# Neural-network predictions for known or invented materials (not simulated directly)

Calculations on Ta2Mn6Fe3WO18 (Amm2) with ML-DFT (r2SCAN) yield a hole effective mass m_p* of 9.8 m0.
Calculations on an Al6Ge5(10-11) [R-3c]/HfZrO4(001) [P-1] [baddeleyite (001)] stack with ML-r2SCAN+rVV10 with HSE06 band edges yield a valence-band edge of Al6Ge5 above that of HfZrO4 of 4.21 eV.
With ML-DFT (r2SCAN), we obtain for AlAsS3 (P-1) a CBM effective mass of 0.74 m0.
With ML-r2SCAN+rVV10, we obtain for a film of TiC(100) [Fm-3m] on SrO(100) [Fm-3m] (remark: this method failed a lab check) an ideal work of separation (W_sep) of 0.73 J/m^2.